Machine-learning estimates, not calculations

Q: What does ML-r²SCAN+rVV10 give for a W(110) (Im-3m)/rhombohedral Ni3Se2(10-11) junction?
A: The work of separation W_sep is 2.84 J m-2.

Task: estimate the ML-r²SCAN+rVV10 result for an orthorhombic SrRuO3(010)/cubic TbMg(100) junction.
Answer: work of separation W_sep 5.78 J m-2

Task: estimate the ML-r²SCAN+rVV10 result for R-3 ZnSnF6(01-12) on Fm-3m K2Te(111).
Answer: work of separation W_sep 0.36 J m-2

Task: estimate the ML-r²SCAN+rVV10 result for a cubic VRh3(100)/tetragonal ZrO2(001) junction (remark: this method failed a lab check: work of separation).
Answer: work of separation W_sep 2.69 J m-2

Q: What does ML-r²SCAN+rVV10 give for a cubic LaRu2(110)/rhombohedral Cs2O(10-14) junction (remark: this method failed a lab check: work of separation)?
A: The work of separation W_sep is 1.59 J m-2.

Q: What does ML-r²SCAN+rVV10 give for the Hf(0001)/YF3(010) interface (remark: this method failed a lab check: a work of adhesion's change between two substrates)?
A: The work of separation W_sep is 0.8 J m-2.

Q: What does ML-r²SCAN+rVV10 give for a cubic Ca3SnO(100)/monoclinic Sc2Si2O7(010) junction?
A: The work of separation W_sep is 1.44 J m-2.

Q: What does ML-r²SCAN+rVV10 give for Pa-3 PdAs2(100) on F-43m AlSb(110) (remark: this method failed a lab check: work of separation)?
A: The work of separation W_sep is 1.08 J m-2.

Task: estimate the ML-r²SCAN+rVV10 result for a tetragonal Y2BiO2(103)/hexagonal VP(10-10) junction.
Answer: work of separation W_sep 1.06 J m-2

Q: What does ML-r²SCAN+rVV10 give for a monoclinic Ta2Se3(10-1)/monoclinic Ba3P14(010) junction (remark: this method failed a lab check: work of separation)?
A: The work of separation W_sep is 0.57 J m-2.

Q: What does ML-r²SCAN+rVV10 give for Fm-3m CsF(110) on I-42d CuInSe2(110)?
A: The work of separation W_sep is 0.66 J m-2.

Q: What does ML-r²SCAN+rVV10 give for the RuAl(110)/NiSi(111) interface (remark: this method has passed no lab check, and failed one on pairs that react)?
A: The work of separation W_sep is 4.23 J m-2.

Task: estimate the ML-r²SCAN+rVV10 result for a cubic NbN(100)/tetragonal CuAu(001) junction.
Answer: work of separation W_sep 2.17 J m-2

Task: estimate the ML-r²SCAN+rVV10 result for a tetragonal CoSn2(110)/tetragonal Hf2Si(001) junction.
Answer: work of separation W_sep 3.52 J m-2

Task: estimate the ML-r²SCAN+rVV10 result for the V(110)/ε-TaN-structured TaN(11−20) interface (remark: this method has passed no lab check, and failed one on pairs that react).
Answer: work of separation W_sep 4.7 J m-2

Q: What does ML-r²SCAN+rVV10 give for a trigonal Si3N4(10-10)/cubic ScNiBi(110) junction?
A: The work of separation W_sep is 2.64 J m-2.